A fitted model's guesses for real and hypothetical materials (not first-principles results).

With ML-DFT (r2SCAN), we obtain for Pd2AuZn9 in P4/mmm an interband ε2 at 1.5 eV of 10.1.
Calculations on Li2Pd5P3 in C2/c with ML-DFT (r2SCAN) yield an interband ε2 at 1.5 eV of 21.5.
Calculations on CaYRh4Pd4 in P4/mmm with ML-DFT (r2SCAN) yield an interband ε2 at 1.5 eV of 30.4.
With ML-DFT (r2SCAN), we obtain for Sc2CuAl8 in P4/mmm an interband ε2 at 1.5 eV of 23.4.